Task: estimate the ML-r2SCAN+rVV10 result for the Ca-terminated orthorhombic perovskite-type CaZrO3(010)–Ag(111) interface (remark: this method failed a lab check).
Answer: separation work 0.8 J/m2